{"formula": "InAs1−xPx (x = 0.125)/AlAs1−xPx (x = 0.0625) interface on a (001) InP substrate", "xc": "ML-HSE06 + SOC", "remark": "this method failed a lab check", "electron barrier from the first layer into the second [eV]": 0.71}
{"formula": "Zn0.6875Mg0.3125S0.1875Se0.8125/Zn0.4375Cd0.5625S0.6875Te0.3125 interface on a (001) GaAs substrate", "xc": "ML-HSE06 + SOC", "remark": "this method failed a lab check", "electron barrier from the first layer into the second [eV]": -0.52}
{"formula": "Al0.25Ga0.75As0.5625P0.1875Sb0.25/Al0.125Ga0.875As0.625P0.375 interface on a (110) GaAs substrate", "xc": "ML-HSE06 + SOC", "remark": "this method failed a lab check", "electron barrier from the first layer into the second [eV]": -0.05}
{"formula": "In0.375Al0.625As0.875Sb0.125/In0.375Ga0.625As0.6875Sb0.3125 interface on a (001) InAs0.625Sb0.375 substrate", "xc": "ML-HSE06 + SOC", "remark": "this method failed a lab check", "electron barrier from the first layer into the second [eV]": -0.51}
{"formula": "InAs/In0.1875Ga0.8125Sb on InP(001)", "xc": "ML-HSE06 + SOC", "remark": "this method failed a lab check", "electron barrier from the first layer into the second [eV]": 0.91}
{"formula": "Zn0.25Mg0.75S0.5625Se0.4375/Al0.6875Ga0.3125As on GaAs(001)", "xc": "ML-HSE06 + SOC", "remark": "this method failed a lab check", "electron barrier from the first layer into the second [eV]": 0.09}
{"formula": "In0.8125Al0.1875As0.75Sb0.25/In0.25Al0.75As0.25Sb0.75 interface on a (001) GaSb substrate", "xc": "ML-HSE06 + SOC", "remark": "this method failed a lab check", "electron barrier from the first layer into the second [eV]": 1.07}
{"formula": "AlxGa1−xN (x = 0.75)/In0.0625Al0.3125Ga0.625N interface on a (0001) Al0.35Ga0.65N substrate", "xc": "ML-HSE06 + SOC", "remark": "this method failed a lab check", "electron barrier from the first layer into the second [eV]": -0.79}
{"formula": "GaAs0.9375Sb0.0625/Ge on GaAs(001)", "xc": "ML-HSE06 + SOC", "remark": "this method failed a lab check", "electron barrier from the first layer into the second [eV]": 0.05}
{"formula": "InAs/In0.625Al0.375As on GaP(001)", "xc": "ML-HSE06 + SOC", "remark": "this method failed a lab check", "electron barrier from the first layer into the second [eV]": 0.50}
{"formula": "InxGa1−xP (x = 0.75)/InxAl1−xP (x = 0.5) interface on a (110) GaAs substrate", "xc": "ML-HSE06 + SOC", "remark": "this method failed a lab check", "electron barrier from the first layer into the second [eV]": 0.15}
{"formula": "In0.25Ga0.75As0.4375P0.5625/GaP1−xSbx (x = 0.375) interface on a (001) GaAs substrate", "xc": "ML-HSE06 + SOC", "remark": "this method failed a lab check", "electron barrier from the first layer into the second [eV]": 0.27}
{"formula": "GaAs0.5Sb0.5/In0.25Al0.75As on GaAs0.625Sb0.375(001)", "xc": "ML-HSE06 + SOC", "remark": "this method failed a lab check", "electron barrier from the first layer into the second [eV]": 0.26}
{"formula": "In0.75Ga0.25As0.5P0.5/InAs on AlSb(001)", "xc": "ML-HSE06 + SOC", "remark": "this method failed a lab check", "electron barrier from the first layer into the second [eV]": -0.23}
{"formula": "Hg0.3125Zn0.6875Se/InP on GaAs(001)", "xc": "ML-HSE06 + SOC", "remark": "this method failed a lab check", "electron barrier from the first layer into the second [eV]": 0.34}
{"formula": "Cd0.125Mg0.875Te/Si0.28125Ge0.59375Sn0.125 on ZnTe(001)", "xc": "ML-HSE06 + SOC", "remark": "this method failed a lab check", "electron barrier from the first layer into the second [eV]": -1.21}
{"formula": "CdxMg1−xTe (x = 0.8125)/Hg0.625Cd0.375S0.0625Te0.9375 interface on a (001) CdTe substrate", "xc": "ML-HSE06 + SOC", "remark": "this method failed a lab check", "electron barrier from the first layer into the second [eV]": -0.98}
{"formula": "Ge/AlxGa1−xAs (x = 0.8125) interface on a (001) Al0.875Ga0.125As substrate", "xc": "ML-HSE06 + SOC", "remark": "this method failed a lab check", "electron barrier from the first layer into the second [eV]": 0.12}
{"formula": "AlxGa1−xAs (x = 0.3125)/CdxMg1−xS (x = 0.25) interface on a (110) Si0.875Sn0.125 substrate", "xc": "ML-HSE06 + SOC", "remark": "this method failed a lab check", "electron barrier from the first layer into the second [eV]": -0.12}
{"formula": "InAs0.9375Sb0.0625/In0.1875Al0.6875Ga0.125As0.125Sb0.875 on InP(001)", "xc": "ML-HSE06 + SOC", "remark": "this method failed a lab check", "electron barrier from the first layer into the second [eV]": 1.09}
{"formula": "ZnS1−xTex (x = 0.0625)/AlSb interface on a (110) Ge0.96875Sn0.03125 substrate", "xc": "ML-HSE06 + SOC", "remark": "this method failed a lab check", "electron barrier from the first layer into the second [eV]": -0.01}
{"formula": "CdS/In0.625Al0.25Ga0.125As0.5P0.5 interface on a (001) InP substrate", "xc": "ML-HSE06 + SOC", "remark": "this method failed a lab check", "electron barrier from the first layer into the second [eV]": 0.37}
{"formula": "In0.125Al0.0625Ga0.8125As/GaSb on GaAs(001)", "xc": "ML-HSE06 + SOC", "remark": "this method failed a lab check", "electron barrier from the first layer into the second [eV]": 0.28}
{"formula": "ZnxCd1−xSe (x = 0.125)/CdxMg1−xSe (x = 0.375) interface on a (001) InP substrate", "xc": "ML-HSE06 + SOC", "remark": "this method failed a lab check", "electron barrier from the first layer into the second [eV]": 0.67}